Machine-learning estimates, not calculations

Formula	Theory	Remark	Work of separation W_sep [J/m²]
Fm-3m Au(111) on I-42d MgGeP2(101)	ML-estimated r2SCAN+rVV10	this method failed a lab check: work of separation	1.55
Pm-3m TmAu(100)/I4/m Nb21S8(100) stack	ML-estimated r2SCAN+rVV10	-	2.91
Ce(001) on PbWO4(001) (scheelite structure)	ML-estimated r2SCAN+rVV10	this method failed a lab check: a work of adhesion's change between two substrates	1.76
Cmcm LaRh(010)/Pm-3m HfIr3(100) stack	ML-estimated r2SCAN+rVV10	-	3.99